A fitted model's guesses for known or invented materials

CsH$_{4}$PO$_{8}$Te (P-1) by ML-r²SCAN+rVV10 shifted to the HSE06 gap -> efficiency of an ideal solar cell 0.5 μm thick by direct absorption 0.0 %
C$_{12}$H$_{12}$Br$_{2}$Y$_{2}$O$_{3}$ (P-1) by ML-r²SCAN+rVV10 shifted to the HSE06 gap -> efficiency of an ideal solar cell 0.5 μm thick by direct absorption 0.1 %
In$_{2}$PbCl$_{4}$ (Pbam) by ML-r²SCAN+rVV10 shifted to the HSE06 gap -> efficiency of an ideal solar cell 0.5 μm thick by direct absorption 4.4 %
YLu$_{2}$O$_{4}$F (P4/mmm) by ML-r²SCAN shifted to the HSE06 gap -> efficiency of an ideal solar cell 0.5 μm thick by direct absorption 0.0 %
BiSbSe4 (I41/acd) by ML-r²SCAN shifted to the HSE06 gap+SOC -> efficiency of an ideal solar cell 0.5 μm thick by direct absorption 16.9 %
hafnium fluoride (HfF$_{4}$) (P-1) by ML-r²SCAN shifted to the HSE06 gap -> efficiency of an ideal solar cell 0.5 μm thick by direct absorption 0.0 %
C14H9IN2 (P-1) by ML-r²SCAN+rVV10 shifted to the HSE06 gap -> efficiency of an ideal solar cell 0.5 μm thick by direct absorption 3.7 %
LiSrTlF6 (P312) by ML-r²SCAN shifted to the HSE06 gap -> efficiency of an ideal solar cell 0.5 μm thick by direct absorption 0.0 %
TlBa$_{3}$Sb$_{3}$ (Pnma) by ML-r²SCAN+rVV10 shifted to the HSE06 gap -> efficiency of an ideal solar cell 0.5 μm thick by direct absorption 13.6 %
Bi$_{3}$LuO$_{6}$ (R3) by ML-r²SCAN shifted to the HSE06 gap -> efficiency of an ideal solar cell 0.5 μm thick by direct absorption 0.5 %
HfPtPbO$_{6}$ (P2$_{1}$) by ML-r²SCAN+U shifted to the HSE06 gap -> efficiency of an ideal solar cell 0.5 μm thick by direct absorption 14.1 %
K2NaNbTe4 (I-42m) by ML-r²SCAN+rVV10 shifted to the HSE06 gap -> efficiency of an ideal solar cell 0.5 μm thick by direct absorption 29.3 %